At the ML-DFT-r2SCAN level, B6InLa4N7P4 (space group R3m) shows a formation enthalpy of -1.3 eV atom⁻¹.